{"formula": "orthorhombic CuNb₂O₆ (copper(II) niobate)", "sg": "Immm, no. 71", "xc": "ML-HSE06", "ε_s": 71}
{"formula": "monoclinic Sr₃CaCo₃B₃CO₁₅", "sg": "Cm, no. 8", "xc": "ML-r2SCAN+U and HSE06", "ε_s": 11.5}
{"formula": "BaV4O10", "sg": "Amm2", "xc": "ML-r2SCAN+U, with HSE06's ε∞", "ε_s": 13.9}
{"formula": "Sr2SnF8", "sg": "C2/m", "xc": "ML-r2SCAN", "ε_s": 6.21}
{"formula": "triclinic CuNbO₃F", "sg": "P1̄, no. 2", "xc": "ML-r2SCAN and HSE06", "ε_s": 12.2}
{"formula": "orthorhombic Tb₃SbO₇", "sg": "Cmcm, no. 63", "xc": "ML-r2SCAN0", "ε_s": 23.4}
{"formula": "monoclinic BiV₃O₉", "sg": "Cc, no. 9", "xc": "ML-r2SCAN+U and HSE06", "ε_s": 15.2}
{"formula": "monoclinic Mn₂WF₇", "sg": "C2, no. 5", "xc": "ML-r2SCAN+U and HSE06", "ε_s": 6.8}